Estimated by a model fitted to DFT

C2/m TaAs2(20-1) on P-31m SrSb2O6(10-11) by estimated r2SCAN+rVV10 (remark: this method failed a lab check: work of separation) => work of separation 0.98 J m-2
hexagonal Sc5Ge3 (10-11) with a tetragonal NbAs (101) overlayer by estimated r2SCAN+rVV10 => work of separation 2.22 J m-2
Pd(001) on ZrN(110) (rock salt structure) by estimated r2SCAN+rVV10 (remark: this method has passed no lab check, and failed one on pairs that react) => work of separation 4.17 J m-2
P-AuBr (001) with a cubic BaS (100) overlayer by estimated r2SCAN+rVV10 => work of separation 0.25 J m-2
tetragonal MgF2 (101) with an orthorhombic BaPdS2 (010) overlayer by estimated r2SCAN+rVV10 => work of separation 0.42 J m-2
fcc Ni (100) with a cubic YZn (110) overlayer by estimated r2SCAN+rVV10 => work of separation 3.92 J m-2
bcc W (110) with a tetragonal CoPt (101) overlayer by estimated r2SCAN+rVV10 => work of separation 5.06 J m-2
Pd(111) on NiGe(011) (MnP structure) by estimated r2SCAN+rVV10 (remark: this method has passed no lab check, and failed one on pairs that react) => work of separation 3.36 J m-2
P63/mmc MoS2(0001) on P63mc GaN(11-20) by estimated r2SCAN+rVV10 => work of separation 0.34 J m-2
cubic BeS (100) with a tetragonal ZrSiS (001) overlayer by estimated r2SCAN+rVV10 (remark: this method failed a lab check: work of separation) => work of separation 0.75 J m-2
cubic SrF2 (110) with a cubic ScPt3 (111) overlayer by estimated r2SCAN+rVV10 (remark: this method failed a lab check: work of separation) => work of separation 0.9 J m-2
RuAl (110) on top of BaO-terminated BaTiO3 (001) (cubic perovskite structure) by estimated r2SCAN+rVV10 (remark: this method failed a lab check: a work of adhesion's change between two substrates) => work of separation 0.75 J m-2
cubic CaS (100) with a hcp Lu (10-10) overlayer by estimated r2SCAN+rVV10 (remark: this method failed a lab check: work of separation) => work of separation 1.01 J m-2
Sb(0001) on HfN(110) (rock salt structure) by estimated r2SCAN+rVV10 (remark: this method has passed no lab check, and failed one on pairs that react) => work of separation 1.55 J m-2
Immm Nb3B4(101) on I4/mmm Pt2Si(101) by estimated r2SCAN+rVV10 => work of separation 3.49 J m-2
tetragonal AgAlS2 (101) with a hexagonal Zr (0001) overlayer by estimated r2SCAN+rVV10 (remark: this method failed a lab check: work of separation) => work of separation 2.53 J m-2